Rough figures, taken from calculations and perturbed at random

| Formula | Space group | System | Functional | Remark | Result |
|---|---|---|---|---|---|
| monoclinic HfO2 | P21/c | Ca on Hf's site next to Ti on Hf's site | approximate hybrid DFT (HSE06) | the host may rearrange around Ca_Hf–Ti_Hf(+1); the host may rearrange around Ca_Hf(0) | binding energy (positive if they attract) (Ca_Hf(0) + Ti_Hf(+1) → Ca_Hf–Ti_Hf(+1)) 0.56 eV |
| monoclinic ZrO2 | #14 | Sc–Ta complex (Sc_Zr–Ta_Zr) | approximate hybrid DFT (HSE06) | - | binding energy (positive if they attract) (between neutral defects) 3.94 eV |